Surrogate-model predictions

alpha-quartz SiO2 (space group P3221), extra F atom between lattice sites and the V_Si defect on neighbouring sites / surrogate HSE06 / binding energy (attraction positive) for v_Si(-2) + F_i(-1) → v_Si–F_i(-3) 0.16 eV
polar orthorhombic HfO2 (space group Pca21), extra, interstitial O atom beside interstitial Fe / ML-predicted HSE06 / binding energy (positive if they attract) (Fe_i(+4) + O_i(0) → Fe_i–O_i(+4)) 0.32 eV
GaAs, interstitial vanadium diffusion, q=+3 / surrogate DFT-HSE06 / migration barrier 1.33 eV
SiC, Cu_i with charge +2, 4H / ML-HSE06 / migration barrier 1.8 eV
2H-MoS2, magnesium on the molybdenum site beside barium replacing a molybdenum atom / ML-predicted HSE06 / neutral binding energy 2.09 eV
wurtzite GaN (space group P63mc), La on Ga's site next to Si on Ga's site / ML-HSE06 / binding energy of the +1 complex 0.21 eV
diamond cubic Si (space group Fd-3m), H_i-Na_i complex / ML-predicted HSE06 (remark: shallow levels aren't counted) / thermodynamic +2/0 level above the valence band 0.14 eV
cubic BAs (space group F-43m), As_B-Zn_B pair / ML-HSE06 / binding energy with the Fermi level at mid-gap 0.84 eV
diamond, Al_C-Li_i complex / estimated HSE06 / energy released by the reaction Al_C(0) + Li_i(+1) → Al_C–Li_i(+1) 1.33 eV
sinoite (Si2N2O), 1NN complex of a single H interstitial with an empty N lattice site / ML-estimated HSE06 / complex binding energy with E_F at mid-gap 3.18 eV
h-BN, complex of an O_N substitution and a Sc atom occupying a B site / surrogate HSE06 / association energy for O_N(0) + Sc_B(0) → O_N–Sc_B(0) 2.94 eV
zinc-blende ZnTe, complex of Ta replacing a Zn atom and a N atom at an interstitial site / ML-predicted HSE06 / fixed-charge binding energy (q = 0) 0.83 eV